Estimated by a model fitted to DFT

crystal; symmetry; system; functional; remark; result
3C-SiC; -; beryllium in place of one silicon atom next to nitrogen on the carbon site; ML-estimated HSE06; -; binding energy (positive if they attract) (Be_Si(-1) + N_C(+1) → Be_Si–N_C(0)) 1.17 eV
zinc-blende SiGe; F-43m; nearest-neighbor pair of an O atom at an interstitial site and a S atom occupying a Ge site, an ordered alloy; ML-estimated HSE06; -; charge-neutral pair binding energy 0.71 eV
diamond (C); -; Cl at a site normally held by C and As at a site normally held by C on neighbouring sites; surrogate HSE06; shallow levels aren't counted; transition level above valence band (-1/-2) 4.65 eV
bixbyite In2O3; -; complex of the Mo-on-In substitution and the Ti-on-In substitution at nearest-neighbour separation; surrogate HSE06; -; binding energy (positive if they attract) (Mo_In(+3) + Ti_In(+1) → Mo_In–Ti_In(+4)) -0.76 eV
BeO; P63mc; interstitial I with charge +1, wurtzite; ML-predicted r2SCAN; -; activation energy for migration 1.89 eV
crystalline InGaZnO4, with Ga and Zn ordered in rows; -; W at an In site beside a Ti atom occupying an In site; ML-estimated HSE06; -; complex binding energy, Ti_In(+1) + W_In(+3) → Ti_In–W_In(+4) -0.61 eV
hexagonal La2O3; -; single Zn atom replacing La paired with the Ge_La substitutional defect at nearest-neighbour distance; ML-estimated HSE06; -; binding energy at E_F = mid-gap 0.52 eV
2H-MoS2; P63/mmc; In_Mo-O_i complex; surrogate HSE06; -; neutral-state association energy 0.04 eV